Source of all values: a machine-learned model estimating the named method's output, not calculations or measurements. Some random noise has been added.

Here the segregation energy (minimum dopant energy over interface sites minus its energy within the semiconductor) for the Cl_i defect where Ti2Pd (relaxed from COD 1522585) meets SiGe(001) (remark: an idealized interface) is given by ML-predicted DFT-r2SCAN as -2.5 eV.
The ML-predicted DFT-HSE06 number for the association energy for neutral pair from neutral constituents (energy released on pairing) of a sulfur–boron defect pair (S_i–B_Si) in diamond cubic silicon is 0.5 eV.
ML-predicted r2SCAN+rVV10 predicts the relaxed adhesion energy (work per area to split the interface, minimized over which surface keeps the impurity) for C40-structured tantalum disilicide (0001) covered first with B impurities at 5.1e14 cm⁻² and then with aluminum(001) (remark: this method has passed no lab check, and failed one on pairs that react) to be 3.00 J m⁻².
The ML-predicted DFT-HSE06 functional places the complex binding energy (isolated defects minus complex) for neutral pair from neutral constituents for a F–Ge defect pair (F_{Te}–Ge_{Cd}) in cubic cadmium telluride at about 1.2 eV.
ML-predicted DFT-HSE06 | an interstitial Mo atom attached to a vacancy decorated with four Zn on adjacent substitutional sites in Si | capture energy (drop in energy on adding one neutral interstitial to the neutral cluster) | 1.9 eV
The ML-predicted DFT-HSE06 data give the pairing energy for neutral defects (isolated defects minus complex) for interstitial Cl next to interstitial H in HfSiO4 (I41/amd) as 4.9 eV.
The ML-predicted DFT-HSE06 value of the binding energy (drop in energy from two distant neutral defects to one neutral pair) for one Ta atom in place of a host W atom adjacent to B on the W sublattice in 1L tungsten disulfide is 0.9 eV.
Based on ML-predicted r2SCAN+rVV10, the film-substrate work of separation (including relaxation, with the impurity remaining on the surface where it is more stable) for the titanium nitride (001)/Fe2P-structured palladium silicide (11-21) interface after the addition of S at an areal density of 4.7 nm^-2 (remark: this method has passed no lab check, and failed one on pairs that react) is estimated at about 1.1 J m⁻².
Within the ML-predicted DFT-r2SCAN approximation, the segregation energy (negative when the best interface site is more stable than a site inside the semiconductor) for Sn on a host lattice site at the silicon(001) face beneath a layer of Hf2Cu (remark: an idealized interface) takes the value -0.5 eV.
Entry for substitutional In on the Ge site at the boundary between germanium(001) and a film of chromium (remark: an idealized interface): ML-predicted DFT-r2SCAN segregation energy (final minus initial energy as the dopant leaves the semiconductor interior for the best interface site) = about -0.47 eV.
The ML-predicted DFT-HSE06 result for the binding energy (positive if they attract) (between neutral defects) of the O-In pair (O(P)–In(Ga)) in zinc-blende GaP is 1.1 eV.
